# Estimates from a network trained on simulations for materials that may not exist

With ML-r2SCAN, we obtain for cubic AlPdHfZr (space group F-43m, #216) a B/G of 4.93. With ML-r2SCAN with HSE06 band edges, we obtain for a H interstitial (H_i) in monoclinic V2HgO6 (space group C2/m, #12) (in the growth that favours it most) (remark: further charges may be stable) an energy of formation for net charge 0 with the electron chemical potential at the VBM of 0.40 eV. Calculations on monoclinic PdAl2Te3 (space group P21/m, #11) with ML-r2SCAN+rVV10 yield a volume-specific absorption cross-section σ_abs/V of a small sphere in H₂O (400–700 nm) of 8.64 μm²/μm³. Calculations on tetragonal LiCsSe (space group P4/nmm, #129) with ML-r2SCAN+rVV10 yield a specific isochoric heat capacity cv at T = 298 K of 0.315 J g⁻¹ K⁻¹. With ML-r2SCAN+rVV10 and r2SCAN, we obtain for tetragonal Al2SbAs (space group P-4m2, #115) a maximum longitudinal piezoelectric modulus e of 0.11 C m⁻². With ML-r2SCAN, we obtain for hexagonal Nd6AsP2S3 (space group P-6, #174) an ωp,max of 4.27 eV. With ML-r2SCAN, we obtain for orthorhombic Sc4Si7 (space group Fmm2, #42) a density of states at the Fermi level of 0.314 per eV per atom. Calculations on orthorhombic Pd3La2 (space group Cmce, #64) with ML-r2SCAN yield a resistivity–mean free path product along the best axis of 20.3 ×10⁻¹⁶ Ω m².